Machine-learning estimates for materials that may not exist (not simulated directly)

According to ML-r2SCAN meta-GGA, the (010) surface of BaB2O4 (P21/c) has a predicted electronic band gap of the surface of 4.95 eV.
At the ML-r2SCAN+rVV10 level, the (010) surface of Al5BiP4 (Pna21) shows a predicted electronic band gap of the surface of 0.90 eV.